Rough figures, taken from calculations and perturbed at random

When H_i diffusion in α-quartz silicon(IV) oxide (1- charge state) is calculated with approximate r²SCAN, the migration barrier (along [0 0 1]) is 0.59 eV.
We ran approximate r²SCAN on the Al–vacancy pair moving on the Zn sublattice in wurtzite zinc monoxide (1- charge state) and found that its migration barrier (within the (0 0 1) plane) is 1.97 eV.
When the Zn–vacancy pair moving on the Au sublattice in fcc gold is calculated with approximate r²SCAN, the migration barrier (in all three dimensions) is 0.19 eV.
We ran approximate HSE06 on B migration by the interstitial mechanism in Si3N4 in P63/m (β-phase, charge +1) and found that its migration barrier (along [0 0 1]) is 1.18 eV.
We ran approximate HSE06 on P_i diffusion in rhombohedral lanthanum aluminium oxide (5+ charge state) (remark: r2SCAN's barrier changed by +0.54 eV from the smaller supercell to the larger, so it may not be converged in the cell's size) and found that its migration barrier (in all three dimensions) is 1.42 eV.
We ran approximate r²SCAN on Sb migration by the interstitial mechanism in AlAs in F-43m (zinc-blende, charge -1) (remark: In r2SCAN a form with the displaced host atom further from the guest, or the host further rearranged, lies up to 0.6 eV below the lowest compact form) and found that its migration barrier (in all three dimensions) is 0.73 eV.
We ran approximate r²SCAN on the Ti–vacancy pair moving on the Zn sublattice in zinc blende ZnTe (neutral charge state) and found that its migration barrier (in all three dimensions) is 1.22 eV.
We ran approximate HSE06 on Zr migration by the interstitial mechanism in CdTe in F-43m (zinc-blende, charge +4) and found that its migration barrier (in all three dimensions) is 1.46 eV.
When F migration by the interstitial mechanism in HfSiO4 in I41/amd (zircon-type, charge -1) is calculated with approximate r²SCAN, the migration barrier (along [0 0 1]) is 0.1 eV.
When Na_i diffusion in tetragonal tin(II) oxide (1+ charge state) is calculated with approximate r²SCAN, the migration barrier (within the (0 0 1) plane) is 0.49 eV.
When Ca_i diffusion in 3C-carborundum (2+ charge state) is calculated with approximate r²SCAN, the migration barrier (in all three dimensions) is 1.62 eV.
We ran approximate HSE06 on the F–vacancy pair moving on the O sublattice in zircon-type ZrSiO4 (1+ charge state) (remark: At the highest saddle the closed shell isn't the lowest electronic state) and found that its migration barrier (in all three dimensions) is 4.09 eV.
We ran approximate HSE06 on H_i diffusion in α-quartz germanium(IV) oxide (1+ charge state) and found that its migration barrier (in all three dimensions) is 0.8 eV.
We ran approximate r²SCAN on the In–vacancy pair moving on the Y sublattice in rhombohedral yttrium oxide fluoride (3- charge state) and found that its migration barrier (within the (0 0 1) plane) is 3.11 eV.
When Ca_i diffusion in ordered zinc blende Si0.5Ge0.5 (2+ charge state) is calculated with approximate r²SCAN, the migration barrier (in all three dimensions) is 1.55 eV.
When Mg_i diffusion in anatase titanium(IV) oxide (2+ charge state) is calculated with approximate r²SCAN, the migration barrier (in all three dimensions) is 0.7 eV.